Neural-network predictions for possibly hypothetical materials.

Calculations on Nb incorporated on the Ti sublattice in SrTiO3 (R3m, #160) with ML-HSE06 (remark: further charges may be stable) yield a transition level above valence band (+1/0) of 3.52 eV. With ML-HSE06, we obtain for Si on Se's site in Cu2SnSiSe4 (P3121) (remark: further charges may be stable) a transition level above valence band (+1/0) of 0.24 eV. With ML-HSE06, we obtain for N incorporated on the Se sublattice in SiAsSe (P-3, #147) (remark: further charges may be stable) a transition level above valence band (+1/0) of 0.28 eV. With ML-HSE06, we obtain for Pd on Zn's site in ZnBeGe2N4 (I-4) (remark: further charges may be stable) a transition level above valence band (+1/0) of 1.24 eV.